Estimates for ideal, clean interfaces

ML-estimated r2SCAN+rVV10 run on Pm-3m FeRh(110) on P63/mmc Sr(10-11) finished: work of separation = 2.06 J m⁻²
ML-estimated r2SCAN+rVV10 run on V(110) on RuO2(101) (rutile structure) (remark: this method has passed no lab check, and failed one on pairs that react) finished: work of separation = 5.8 J m⁻²
ML-estimated r2SCAN+rVV10 run on hexagonal cadmium selenide (0001)A on rhombohedral ferric oxide (0001) finished: work of separation = 0.92 J m⁻²
ML-estimated r2SCAN+rVV10 run on hexagonal titanium diboride (10-12) on cubic lithium selenide (110) (remark: this method failed a lab check: work of separation) finished: work of separation = 1.23 J m⁻²
ML-estimated r2SCAN+rVV10 run on orthorhombic titanium monosilicide (210) on tetragonal potassium tetrachloropalladate(II) (001) (remark: this method failed a lab check: work of separation) finished: work of separation = 0.97 J m⁻²
ML-estimated r2SCAN+rVV10 run on hexagonal tantalum diboride (10-12) on tetragonal titanium trialuminide (001) finished: work of separation = 3.82 J m⁻²
ML-estimated r2SCAN+rVV10 run on tetragonal pentatantalum trisilicide (110) on cubic indium phosphide (110) (remark: this method failed a lab check: work of separation) finished: work of separation = 2.66 J m⁻²
ML-estimated r2SCAN+rVV10 run on orthorhombic Pd2B(010) on tetragonal platinum manganese (110) finished: work of separation = 3.03 J m⁻²
ML-estimated r2SCAN+rVV10 run on cubic NdPt2(111) on hexagonal silver cobalt oxide (0001) (remark: this method failed a lab check: work of separation) finished: work of separation = 3.5 J m⁻²
ML-estimated r2SCAN+rVV10 run on tetragonal NbIr(110) on orthorhombic Bi2TeO5(100) (remark: this method failed a lab check: work of separation) finished: work of separation = 2.18 J m⁻²
ML-estimated r2SCAN+rVV10 run on tetragonal iridium oxide (110) on cubic cesium hexachloroplatinate (100) (remark: this method failed a lab check: work of separation) finished: work of separation = 0.34 J m⁻²
ML-estimated r2SCAN+rVV10 run on hexagonal thulium(0001) on cubic tin telluride (110) (remark: this method failed a lab check: work of separation) finished: work of separation = 2.18 J m⁻²
ML-estimated r2SCAN+rVV10 run on cerium(111) in contact with lead tungstate (001) (remark: this method failed a lab check: a work of adhesion's change between two substrates) finished: work of separation = 1.43 J m⁻²
ML-estimated r2SCAN+rVV10 run on silver(001) in contact with sodium fluoride (110) (remark: this method failed a lab check: a work of adhesion's change between two substrates) finished: work of separation = 0.49 J m⁻²
ML-estimated r2SCAN+rVV10 run on R-3m Bi(01-12) on Pnma PtSi(101) finished: work of separation = 1.45 J m⁻²
ML-estimated r2SCAN+rVV10 run on cubic iron disulfide (100) on orthorhombic BiGaO3(001) finished: work of separation = 1.13 J m⁻²